Surrogate-model predictions

Within ML-HSE06, C substituting for Hf paired with Mn replacing a Hf atom in m-HfO2 is found to have an energy gain upon C_Hf(0) + Mn_Hf(+1) → C_Hf–Mn_Hf(+1) of 0.86 eV.